Neural-network predictions for known or invented materials.

| crystal | functional | remark | interfacial cleavage energy [J m⁻²] |
|---|---|---|---|
| Mo(110) coating on rock salt-type ZrN(110) | ML-r2SCAN+rVV10 | this method failed a lab check | 3.90 |